Neural-network predictions for known or invented materials

glassy La₂₄.₆Si₁₁.₃Sc₄.₄O₄₆.₅N₁₃.₁
functional: an ML model of a learned potential
mass density (ρ): 5.25 g cm⁻³

glassy hafnium boron lanthanum aluminum oxide (Hf₀.₃₇B₀.₂₈La₀.₂₁Al₀.₁₄O₁.₆₈₅)
functional: ML-r2SCAN+rVV10
remark: a learned potential made the glass
modulus of elasticity: 102 GPa

glassy titanium niobium tantalum oxide (Ti₀.₅₈Nb₀.₃₁Ta₀.₁₁O₂.₂₁)
functional: ML-r2SCAN+rVV10
remark: a learned potential made the glass
E_form: -3.11 eV per atom

GaY₂Ge₃ (No. 191), neutral Y-site vacancy, Y-rich growth conditions
functional: ML-DFT-r2SCAN
defect formation enthalpy ΔHf: 2.71 eV

Ga4Ti2O9 (Cc)
functional: ML-r2SCAN+U
remark: without LO-TO splitting
ω_max(Γ): 763 cm⁻¹

Rh₈Fe₃Ga₄MnN₃O (No. 47)
functional: ML-DFT-r2SCAN
predicted bandgap: 0.00 eV

amorphous Ta54Sc31B15 oxynitride with 68% N
functional: ML-r2SCAN+rVV10
remark: a learned potential made the glass
mass density (ρ): 7.12 g cm⁻³

AlGaAs (Al content 43.75%)/InGaP (In content 12.5%) heterostructure (substrate: GaAs(001))
functional: ML-HSE06 with spin–orbit coupling
remark: this method failed a lab check
conduction band offset (In₀.₁₂₅Ga₀.₈₇₅P relative to Al₀.₄₃₇₅Ga₀.₅₆₂₅As): -0.23 eV